Surrogate-model predictions

| crystal | functional | remark | ideal work of separation [J/m^2] |
|---|---|---|---|
| Dy(0001) [P63/mmc]/Rb2Se(111) [Fm-3m] | ML-r2SCAN+rVV10 | this method failed a lab check: work of separation | 0.5 |
| Co2MnSi(111) [Fm-3m]/LaRh2(111) [Fd-3m] | ML-r2SCAN+rVV10 | - | 3.2 |
| Hf2Si(001) [I4/mcm]/Sc3InN(110) [Pm-3m] | ML-r2SCAN+rVV10 | - | 2.3 |
| BaPd(010) [Cmcm]/MoC(11-20) [P-6m2] | ML-r2SCAN+rVV10 | - | 1.4 |
| CuPd(110)/YTaO4(−111) (M′-fergusonite type) | ML-r2SCAN+rVV10 | this method failed a lab check: a work of adhesion's change between two substrates | 1 |
| Zr2Si(211) [I4/mcm]/ZrH2(101) [I4/mmm] | ML-r2SCAN+rVV10 | - | 2.5 |
| SrHg(110) [Pm-3m]/LiO(11-20) [P63/mmc] | ML-r2SCAN+rVV10 | this method failed a lab check: work of separation | 1.7 |
| Fe3O4(100) [Fd-3m]/GaSb(100) [F-43m] | ML-r2SCAN+rVV10 | this method failed a lab check: work of separation | 1.2 |